Estimated by a model fitted to DFT

When Cu3Au(110) (Pm-3m) on top of Pd2B(101) (Pnnm) is calculated with estimated r²SCAN+rVV10, the work of interfacial separation is 2.8 J m-2.
When V3Ge(110) (Pm-3n) on top of HfB2(0001) (P6/mmm) is calculated with estimated r²SCAN+rVV10, the work of interfacial separation is 6.38 J m-2.
We ran estimated r²SCAN+rVV10 on Sr2Ru3O10(10-1) (C2/m) on top of TaRu(101) (P4/mmm) and found that its work of interfacial separation is 4.94 J m-2.
We ran estimated r²SCAN+rVV10 on Mo2C(010) (Pbcn) on top of HoTl(110) (Pm-3m) and found that its work of interfacial separation is 3.41 J m-2.